Task: estimate the ML-r²SCAN with HSE06 band edges result for Na_Zn in monoclinic Cu2ZnSiTeS3 (Cm) (in the growth that favours it most) (remark: further charges may be stable).
Answer: formation energy for EF in the middle of the band gap 0.20 eV

Q: What does an ML model of the study of a defect (r²SCAN, against HSE06's band edges) give for F_i in triclinic ordered Hf0.875Ti0.125O2 (P1) (remark: further charges may be stable)?
A: The defect formation enthalpy at mid-gap EF under the growth conditions most favourable to the defect is 1.61 eV.

Q: What does ML-r²SCAN with HSE06 band edges give for interstitial Mg in Mg4ZnO5 (C2/m) (in the growth that favours it most) (remark: further charges may be stable)?
A: The formation energy for EF in the middle of the band gap is 6.13 eV.

Task: estimate the ML model of the study of a defect (r²SCAN, against HSE06's band edges) result for H_i in trigonal SrCa2O3 (P-3m1) (remark: further charges may be stable).
Answer: defect formation enthalpy at mid-gap EF under the growth conditions most favourable to the defect 1.26 eV

Q: What does ML-r²SCAN+rVV10 with HSE06 band edges give for Bi_Se in monoclinic YBi3Se12S3 (C2) (in the growth that favours it most) (remark: further charges may be stable)?
A: The formation energy for EF in the middle of the band gap is 1.18 eV.

Task: estimate the ML-r²SCAN+rVV10 with HSE06 band edges result for interstitial Mg in MgBi2O4 (P21/c) (in the growth that favours it most) (remark: further charges may be stable).
Answer: formation energy for EF in the middle of the band gap 2.04 eV

Task: estimate the ML-r²SCAN+rVV10 with HSE06 band edges result for Sb_Sn in orthorhombic tin(II) sulfide (Pnma) (in the growth that favours it most) (remark: further charges may be stable).
Answer: formation energy for EF in the middle of the band gap 0.35 eV

Q: What does ML-r²SCAN with HSE06 band edges give for Cl_O in tetragonal C2S (I4/mmm) (in the growth that favours it most) (remark: further charges may be stable)?
A: The formation energy for EF in the middle of the band gap is 2.54 eV.

Q: What does ML-r²SCAN with HSE06 band edges give for Ga_i in monoclinic GaInO3 (C2/m) (in the growth that favours it most) (remark: further charges may be stable)?
A: The formation energy for EF in the middle of the band gap is -0.19 eV.

Task: estimate the ML-r²SCAN+rVV10 with HSE06 band edges result for N on Se's site in Zn2TeSe (P-4m2) (in the growth that favours it most) (remark: further charges may be stable).
Answer: formation energy for EF in the middle of the band gap 1.56 eV

Task: estimate the ML-r²SCAN+rVV10 with HSE06 band edges result for Al_Be in tetragonal BeAl2Te4 (I-4) (in the growth that favours it most) (remark: further charges may be stable).
Answer: formation energy for EF in the middle of the band gap 0.13 eV

Task: estimate the ML-r²SCAN with HSE06 band edges result for S_N in orthorhombic B25C6N25 (Imm2) (in the growth that favours it most) (remark: further charges may be stable).
Answer: formation energy for EF in the middle of the band gap 3.34 eV

Q: What does an ML model of the study of a defect (r²SCAN, against HSE06's band edges, with one trapped carrier's self-interaction removed) give for N_Se in orthorhombic Zn2Al2Se5 (Cmc21) (remark: further charges may be stable)?
A: The defect formation enthalpy at mid-gap EF under the growth conditions most favourable to the defect is 1.51 eV.

Task: estimate the ML-r²SCAN with HSE06 band edges result for Al_Nb in orthorhombic Mg2AlNbO6 (Pna21) (in the growth that favours it most) (remark: further charges may be stable).
Answer: formation energy for EF in the middle of the band gap 0.51 eV

Q: What does an ML model of the study of a defect (r²SCAN, against HSE06's band edges) give for O vacancy in MnAl7Nb7WO32 (Cc) (remark: further charges may be stable)?
A: The defect formation enthalpy at mid-gap EF under the growth conditions most favourable to the defect is 1.42 eV.

Q: What does ML-r²SCAN+rVV10 with HSE06 band edges give for Sn_Bi in tetragonal RbCaBi (P4/nmm) (in the growth that favours it most) (remark: further charges may be stable)?
A: The formation energy for EF in the middle of the band gap is 0.66 eV.